Estimated by a model fitted to DFT

We ran ML-predicted r2SCAN+rVV10 on cubic NiMnSb(100) covered by tetragonal tin(101) and found that its W_sep is 2.3 J m-2.
When hexagonal tantalum disulfide (0001) covered by cubic iridium(110) is calculated with ML-predicted r2SCAN+rVV10, the W_sep is 2.1 J m-2.
When trigonal ThCu₂P₂(0001) covered by body-centered cubic niobium(110) is calculated with ML-predicted r2SCAN+rVV10 (remark: this method failed a lab check: work of separation), the W_sep is 3 J m-2.
When P21/m Ir4Si5(10-1) on P63/mmc Tl(0001) is calculated with ML-predicted r2SCAN+rVV10, the W_sep is 1.5 J m-2.
We ran ML-predicted r2SCAN+rVV10 on cubic niobium nitride (100) covered by hexagonal Ti₂AlC(0001) and found that its W_sep is 3.7 J m-2.
When ferroelectric orthorhombic hafnium oxide (110) covered by tetragonal Ti₃Ge(110) is calculated with ML-predicted r2SCAN+rVV10 (remark: this method failed a lab check: work of separation), the W_sep is 2.3 J m-2.
We ran ML-predicted r2SCAN+rVV10 on monoclinic molybdenum dioxide (101̄) covered by monoclinic tantalum diantimonide (001) and found that its W_sep is 2.3 J m-2.
We ran ML-predicted r2SCAN+rVV10 on nickel(111)/zinc gallate (001) (remark: this method failed a lab check: a work of adhesion's change between two substrates) and found that its W_sep is 1.7 J m-2.
We ran ML-predicted r2SCAN+rVV10 on I4/mcm CuAl2(110) on P63/mmc Hf3Al3C5(0001) and found that its W_sep is 2.4 J m-2.
When Pd(111) on B-ended AlB2(0001) (aluminium diboride structure) is calculated with ML-predicted r2SCAN+rVV10 (remark: this method has passed no lab check, and failed one on pairs that react), the W_sep is 3.5 J m-2.
When sulvanite-type copper tantalum telluride (110) covered by orthorhombic Sr₂SnS₄(010) is calculated with ML-predicted r2SCAN+rVV10, the W_sep is 0.6 J m-2.
We ran ML-predicted r2SCAN+rVV10 on orthorhombic copper antimony disulfide (001) covered by rhombohedral bismuth selenide (0001) and found that its W_sep is 0.4 J m-2.
We ran ML-predicted r2SCAN+rVV10 on L12 VRh₃(110) covered by cubic LaCd(111) and found that its W_sep is 4 J m-2.
We ran ML-predicted r2SCAN+rVV10 on P63mc MoN(10-10) on Fm-3m Co2FeAl(110) and found that its W_sep is 3.8 J m-2.
We ran ML-predicted r2SCAN+rVV10 on tetragonal niobium tetratelluride (100) covered by hexagonal Hf₅Ge₃(101̄1) and found that its W_sep is 2 J m-2.
We ran ML-predicted r2SCAN+rVV10 on orthorhombic V₃B₄(110) covered by CsCl-type YAg(111) and found that its W_sep is 3 J m-2.